Predictions of a model fitted to DFT for known or invented materials:

monoclinic TiGa4O8 (C2/m) was studied in ML-DFT-r2SCAN, where its orientation-averaged linear expansion coefficient α(300 K) equals 5.7 ppm/K.
Within ML-r²SCAN, quasi-harmonic to first order, tetragonal Ta3BC2 (I4mm) is found to have an average linear CTE at 300 K (r2SCAN) of 5.2 ppm/K.
Within ML-r²SCAN, quasi-harmonic to first order, NaGa3P5 (P21/c) is found to have an average linear CTE at 300 K (r2SCAN) of 11.2 ppm/K.
Within ML-r²SCAN, quasi-harmonic to first order, tetragonal RhLiNa2H4 (I4/mmm) is found to have an average linear CTE at 300 K (r2SCAN) of 29.7 ppm/K.